| Crystal | Symmetry | Theory | Remark | Result |
|---|---|---|---|---|
| amorphous Ge51As7Se42 | - | ML-r2SCAN+rVV10 | a learned potential made the glass | mass density ρ<sub>m</sub> 4.82 g/cm3 |
| Y<sub>21</sub>Te<sub>10</sub>S<sub>69</sub> glass (at.%) | - | ML-r2SCAN with HSE06's shift | a learned potential made the glass; this method failed a lab check | estimated Tauc gap 1.80 eV |
| YSc<sub>2</sub>Re(111) surface | Fm-3m, cubic | ML-RPBE | - | H adsorption energy (RPBE) -0.83 eV |
| CsHg2Cl5 | P21/m | ML-r2SCAN and r2SCAN+rVV10 | - | high-frequency dielectric constant 3.41 |